Estimated by a model fitted to DFT

surrogate r2SCAN+rVV10 run on Pbcn AlTaO4(010) on Pm-3m CsPbF3(110) finished: ideal work of separation (W_sep) = 1.09 J/m^2
surrogate r2SCAN+rVV10 run on rhombohedral Ga2O3(01-12) on top of RuAl2(101) finished: ideal work of separation (W_sep) = 2.09 J/m^2
surrogate r2SCAN+rVV10 run on α-W(110) on top of BaTiF6(11-20) (remark: this method failed a lab check: work of separation) finished: ideal work of separation (W_sep) = 0.52 J/m^2
surrogate r2SCAN+rVV10 run on Hf(10-11) on top of MgAu(100) finished: ideal work of separation (W_sep) = 3.4 J/m^2
surrogate r2SCAN+rVV10 run on Pm-3m ErMg(111) on Pnma Ir2Si(100) finished: ideal work of separation (W_sep) = 4.5 J/m^2
surrogate r2SCAN+rVV10 run on K(110) bonded to baddeleyite-type ZrO2(001) (remark: this method failed a lab check: a work of adhesion's change between two substrates) finished: separation work = 0.7 J/m^2
surrogate r2SCAN+rVV10 run on AcH2(111) on top of ZrRu(111) finished: ideal work of separation (W_sep) = 2.6 J/m^2
surrogate r2SCAN+rVV10 run on P6/mmm TiB2(0001) on Pnma MoO3(100) (remark: this method failed a lab check: work of separation) finished: ideal work of separation (W_sep) = 4.8 J/m^2
surrogate r2SCAN+rVV10 run on Sc2C(10-10) on top of Nb3Pt(110) finished: ideal work of separation (W_sep) = 3.5 J/m^2
surrogate r2SCAN+rVV10 run on FePt(101) on top of W5Si3(101) finished: ideal work of separation (W_sep) = 4.3 J/m^2
surrogate r2SCAN+rVV10 run on Ir(001) bonded to PbF2(110) (remark: this method failed a lab check: a work of adhesion's change between two substrates) finished: separation work = 0.83 J/m^2
surrogate r2SCAN+rVV10 run on C2/m TaSb2(10-1) on C2/m NbTe2(20-1) finished: ideal work of separation (W_sep) = 0.52 J/m^2
surrogate r2SCAN+rVV10 run on TaSb2(10-1) on top of Pt(111) finished: ideal work of separation (W_sep) = 2.49 J/m^2
surrogate r2SCAN+rVV10 run on PdGe(101) on top of Re(10-11) finished: ideal work of separation (W_sep) = 3.96 J/m^2
surrogate r2SCAN+rVV10 run on Sn2S3(001) on top of CaCd2As2(0001) finished: ideal work of separation (W_sep) = 0.4 J/m^2
surrogate r2SCAN+rVV10 run on Ti2O(10-10) on top of ZrGe2(001) finished: ideal work of separation (W_sep) = 3.69 J/m^2
surrogate r2SCAN+rVV10 run on Sr2NI(0001) on top of Cu2ZnGeSe4(101) finished: ideal work of separation (W_sep) = 0.42 J/m^2
surrogate r2SCAN+rVV10 run on Sr2Nb5O9(001) on top of BaZrO3(100) (remark: this method failed a lab check: work of separation) finished: ideal work of separation (W_sep) = 2.71 J/m^2
surrogate r2SCAN+rVV10 run on ErMg(100) on top of Ni3C(11-23) finished: ideal work of separation (W_sep) = 4.02 J/m^2
surrogate r2SCAN+rVV10 run on TaTe4(100) on top of Co2MnSi(111) finished: ideal work of separation (W_sep) = 2.12 J/m^2
surrogate r2SCAN+rVV10 run on P6222 NbGe2(0001) on P63/mmc Os(0001) finished: ideal work of separation (W_sep) = 4.36 J/m^2
surrogate r2SCAN+rVV10 run on R-3m KLaTe2(10-14) on Fddd RuGa2(111) finished: ideal work of separation (W_sep) = 0.73 J/m^2
surrogate r2SCAN+rVV10 run on YPo(100) on top of NbP(101) finished: ideal work of separation (W_sep) = 2.46 J/m^2
surrogate r2SCAN+rVV10 run on Pnma BaH2(001) on P63mc BeO(10-10) finished: ideal work of separation (W_sep) = 0.68 J/m^2
surrogate r2SCAN+rVV10 run on Cr3C2(001) on top of NaYS2(10-14) (remark: this method failed a lab check: work of separation) finished: ideal work of separation (W_sep) = 1.6 J/m^2
surrogate r2SCAN+rVV10 run on Hf(10-11) on top of Tm(0001) finished: ideal work of separation (W_sep) = 2.98 J/m^2
surrogate r2SCAN+rVV10 run on Im-3m K(110) on Fm-3m GeTe(100) (remark: this method failed a lab check: work of separation) finished: ideal work of separation (W_sep) = 0.7 J/m^2
surrogate r2SCAN+rVV10 run on Rh(110) on top of MgAl2O4(110) (remark: this method failed a lab check: work of separation) finished: ideal work of separation (W_sep) = 1.43 J/m^2
surrogate r2SCAN+rVV10 run on Ca(111) on top of HfTe2(0001) finished: ideal work of separation (W_sep) = 1.64 J/m^2
surrogate r2SCAN+rVV10 run on HgCdO2(100) on top of Dy2O2Te(101) finished: ideal work of separation (W_sep) = 1.2 J/m^2
surrogate r2SCAN+rVV10 run on YSe(100) on top of BiCuS2(001) (remark: this method failed a lab check: work of separation) finished: ideal work of separation (W_sep) = 1.67 J/m^2
surrogate r2SCAN+rVV10 run on Pm-3m FeCo(110) on Pca21 CoAsS(010) (remark: this method failed a lab check: work of separation) finished: ideal work of separation (W_sep) = 2.45 J/m^2